Q: What does ML-r2SCAN meta-GGA give for Y2Ni5C3 (P4/mbm)?
A: The plasma frequency ω_p is 2.00 eV.

Q: What does ML-r2SCAN+rVV10 give for orthorhombic Sn4Te3S2 (I2_12_12_1, orthorhombic)?
A: The plasma frequency ω_p is 2.47 eV.

Q: What does ML-r2SCAN meta-GGA give for Y6Al3GePd4Rh4 (P2/m)?
A: The plasma frequency ω_p is 3.01 eV.

Q: What does ML-r2SCAN meta-GGA give for orthorhombic Rh6Zn4Al5Mn5 (F222, orthorhombic)?
A: The plasma frequency ω_p is 2.76 eV.

Task: estimate the ML-r2SCAN meta-GGA result for cubic Au8AgFe2Mg3La2 (I23, cubic).
Answer: plasma frequency ω_p 2.97 eV

Task: estimate the ML-r2SCAN meta-GGA result for tetragonal AuNi2Y2 (P4/mbm, tetragonal).
Answer: plasma frequency ω_p 3.97 eV

Task: estimate the ML-r2SCAN meta-GGA result for tetragonal Mg3Yb6SrSi8 (I4/mmm, tetragonal).
Answer: plasma energy ħω_p (r2SCAN) 1.49 eV

Task: estimate the ML-r2SCAN meta-GGA result for Cu3Ti3SbO12 (R-3).
Answer: plasma frequency ω_p 0.74 eV

Q: What does ML-r2SCAN meta-GGA give for monoclinic In5IrTb (P2_1/m, monoclinic)?
A: The plasma frequency ω_p is 4.19 eV.

Task: estimate the ML-r2SCAN meta-GGA result for monoclinic Ga2AgLa2 (C2/m, monoclinic).
Answer: plasma frequency ω_p 2.21 eV

Q: What does ML-r2SCAN meta-GGA give for orthorhombic Mn4Rh2Y3 (Amm2, orthorhombic)?
A: The plasma frequency ω_p is 1.93 eV.

Q: What does ML-r2SCAN meta-GGA give for orthorhombic CuCo5Ta6 (Immm, orthorhombic)?
A: The plasma frequency ω_p is 3.43 eV.

Task: estimate the ML-r2SCAN meta-GGA result for orthorhombic MgGePt2 (Cmmm, orthorhombic).
Answer: plasma frequency ω_p 6.22 eV

Task: estimate the ML-r2SCAN meta-GGA result for triclinic PtIn2Mg5Y (P1, triclinic).
Answer: plasma frequency ω_p 3.83 eV

Q: What does ML-r2SCAN meta-GGA give for cubic GaAg2Mg (Fm-3m, cubic)?
A: The plasma frequency ω_p is 7.88 eV.

Task: estimate the ML-r2SCAN meta-GGA result for monoclinic Ga3AuIn3 (C2/m, monoclinic).
Answer: plasma frequency ω_p 6.04 eV